Estimates, from a fitted model

Table. ML-estimated compression modulus [GPa].
Zn15Os85 | 344
NaTlI4 | 11.8
Rb2SrSi2F12 | 26.6
P3Br5O10 | 14.9
samarium vanadium sulfide SmVS4 | 57
K3Sr6SiAs3O17 | 65
intermetallic NaTi2Cu | 47.3
gadolinium dichloride | 32.3
europium bismuth sulfide EuBiS3 | 56
K3Sr2LiRh2N7 | 48.3
Zn2InCoAg2S6 | 63
NdPdAsO0.95F0.05 | 106
hafnium zinc oxide Hf2Zn5O9 [P321] | 161
zinc magnesium fluoride ZnMgF4 | 95
intermetallic PbMo2 [Fd-3m] | 169
B0.6Ca0.4MnO3 | 120
Ag2CuF4 | 58
AlTbGdHO4 | 138
Cs4MnI2Br4 | 13.5
potassium rubidium fluoride K0.6Rb0.4F | 30.2
intermetallic Nb0.48V0.52 | 159
Fe3Sb6Te14Se4 | 32.9
cerium gallium antimonide CeGaSb | 63
Na1.94Rb0.06OsO4 | 48.4
KGeSN | 44.4
cobalt(III) bromide [Pmmn] | 13.5
S0.92Se0.08 [P2/c] | 10.2
RbRu2Si2 | 43.4
Li2FeP2H2O6 | 51
lithium manganese oxide Li2MnO4 | 52
HfC0.9312Si0.0388 | 239
strontium yttrium copper oxide Sr2YCu3O7 [Pmmm] | 118